Machine-learning estimates, not calculations

ordered zinc-blende Si$_{0.5}$Ge$_{0.5}$, sulfur diffusing interstitially, q=+2 by ML-estimated HSE -> migration barrier 1.45 eV
tetragonal strontium titanium oxide, arsenic diffusing interstitially, q=+3 by ML-estimated HSE -> migration barrier 1.06 eV